Estimates for ideal, clean interfaces

We ran ML-estimated r2SCAN+rVV10 on CuInS2(110) on Ga2AsP(100) [zincblende (110)] and found that its work of separation is 1.63 J/m^2.
When PtCoO2(11-20) on CuNbO3(110) is calculated with ML-estimated r2SCAN+rVV10 (remark: this method failed a lab check: work of separation), the work of separation is 1.63 J/m^2.
When WP2(010) on LuMg(100) is calculated with ML-estimated r2SCAN+rVV10, the work of separation is 3.91 J/m^2.
When Ir3Si4(100) on Al(100) is calculated with ML-estimated r2SCAN+rVV10, the work of separation is 2.72 J/m^2.
We ran ML-estimated r2SCAN+rVV10 on Mo2C(111) on ZnAl2S4(100) (remark: this method failed a lab check: work of separation) and found that its work of separation is 2.18 J/m^2.
We ran ML-estimated r2SCAN+rVV10 on Ta2Ni(110) on Ni3Si(100) and found that its work of separation is 5.66 J/m^2.
We ran ML-estimated r2SCAN+rVV10 on LaZn5(0001) on HfMo2(111) and found that its work of separation is 4.28 J/m^2.
We ran ML-estimated r2SCAN+rVV10 on the Cr(110)/Al-terminated Ti2AlN(0001) (211 MAX structure) interface (remark: this method has passed no lab check, and failed one on pairs that react) and found that its work of separation is 3.74 J/m^2.
When Ca2V2O7(101) on MgSiN2(010) is calculated with ML-estimated r2SCAN+rVV10, the work of separation is 1.53 J/m^2.
We ran ML-estimated r2SCAN+rVV10 on Hf2Si(001) on Mo3Al2C(100) and found that its work of separation is 5.2 J/m^2.
When MgAu(110) on orthorhombic BiVO4(010) is calculated with ML-estimated r2SCAN+rVV10 (remark: this method failed a lab check: work of separation), the work of separation is 1.11 J/m^2.
We ran ML-estimated r2SCAN+rVV10 on Fm-3m Cu(110) on P4/nmm BaHfN2(001) (remark: this method failed a lab check: work of separation) and found that its work of separation is 1.09 J/m^2.
We ran ML-estimated r2SCAN+rVV10 on ScRh3(100) on InTe(111) and found that its work of separation is 2.63 J/m^2.
When the Hf(0001)/Si3N4(0001) (α-silicon nitride structure) interface is calculated with ML-estimated r2SCAN+rVV10 (remark: this method failed its lab check), the work of separation is 3.4 J/m^2.
When the Pt3Sn(111)/Ta-terminated Ta2B(001) (CuAl2 structure) interface is calculated with ML-estimated r2SCAN+rVV10 (remark: this method has passed no lab check, and failed one on pairs that react), the work of separation is 4.79 J/m^2.
We ran ML-estimated r2SCAN+rVV10 on YB12(110) on Bi2O3(010) (remark: this method failed a lab check: work of separation) and found that its work of separation is 1.32 J/m^2.
When SrO(100) on ZnIn2Se4(001) is calculated with ML-estimated r2SCAN+rVV10, the work of separation is 0.78 J/m^2.
We ran ML-estimated r2SCAN+rVV10 on Fd-3m LaMg2(110) on P63/mmc V2GaC(10-10) and found that its work of separation is 1.96 J/m^2.
When the In(101)/Ni2Si(100) (Co2Si structure) interface is calculated with ML-estimated r2SCAN+rVV10 (remark: this method has passed no lab check, and failed one on pairs that react), the work of separation is 2.13 J/m^2.
We ran ML-estimated r2SCAN+rVV10 on I4/mmm TiH2(101) on Fm-3m LaMg3(111) and found that its work of separation is 1.52 J/m^2.
We ran ML-estimated r2SCAN+rVV10 on LaCu2(10-10) on Cu2HgSiS4(010) (remark: this method failed a lab check: work of separation) and found that its work of separation is 1.97 J/m^2.
We ran ML-estimated r2SCAN+rVV10 on AlB2-type YSi2(11-20) on Ba2PbO4(112) (remark: this method failed a lab check: work of separation) and found that its work of separation is 2.42 J/m^2.
When AlInP2(100) [zincblende (110)] on Ca3WO6(010) is calculated with ML-estimated r2SCAN+rVV10, the work of separation is 1.87 J/m^2.
When K(111) on Nb3Ge(111) is calculated with ML-estimated r2SCAN+rVV10, the work of separation is 0.97 J/m^2.
When Fddd TiSi2(010) on P6/mmm HfB2(10-11) is calculated with ML-estimated r2SCAN+rVV10, the work of separation is 3.37 J/m^2.
We ran ML-estimated r2SCAN+rVV10 on the Li(110)/HfN(110) (rock salt structure) interface (remark: this method has passed no lab check, and failed one on pairs that react) and found that its work of separation is 2.42 J/m^2.
When Ti3InN(111) on InGaO3(0001) is calculated with ML-estimated r2SCAN+rVV10 (remark: this method failed a lab check: work of separation), the work of separation is 3.52 J/m^2.
When Fm-3m Pt(110) on Fm-3m PaAs(100) is calculated with ML-estimated r2SCAN+rVV10, the work of separation is 4.58 J/m^2.
We ran ML-estimated r2SCAN+rVV10 on YB2(10-10) on fcc Co(111) and found that its work of separation is 5.19 J/m^2.
We ran ML-estimated r2SCAN+rVV10 on LiZn(111) on CaCN2(01-12) (remark: this method failed a lab check: work of separation) and found that its work of separation is 0.8 J/m^2.
We ran ML-estimated r2SCAN+rVV10 on Cu2CdSiTe4(001) on KHgF3(100) and found that its work of separation is 0.81 J/m^2.
When Pm-3m NiAl(110) on P4132 Nb3Al2C(100) is calculated with ML-estimated r2SCAN+rVV10, the work of separation is 3.41 J/m^2.